Estimates from a network trained on simulations for possibly hypothetical materials

Task: estimate the ML-r²SCAN result for MnAu2Sb (Pmc2_1).
Answer: E_coh 3.31 eV per atom